Estimates, from a fitted model

Each compound, then its ML-estimated band gap [eV]
As2Ba3S8 is 2.44
LiCePSe4 is 1.93
SmTa0.1V0.9O4 is 3.63
NdO3Te is 3.38
KP2RbSe8 is 2.29
Eu2Ge2OS6Sr is 2.26
LiZnAs0.9Sb0.1S4 is 2.54
K2Te4Zn3 is 2.52
Na0.9K0.1CrS2 is 1.60
I5P is 1.92
Hg0.03In0.97S0.05As0.95 is 0.53
Zr0.12Ti0.88S3 (No. 11) is 1.09
Ag2Li2PS6Y is 2.65
Tb2Zn3P4 is 0.90
ZrCd10Te8Se4 is 1.43
Fe0.17Zr0.92Hf0.08Se2 is 0.40
RbMg0.36Mo1.64O6 is 3.43
TbCr0.97Fe0.03O3 (No. 62) is 3.00
Cd0.53Hg0.47Se is 0.71
Co0.2Hg0.8C2S2N2 is 3.04
CaO4Y2 is 5.65
CdCo0.02Cl1.98 is 5.70
Ag2Al2Se6Si is 2.72
Li9S2.97O0.03N is 3.16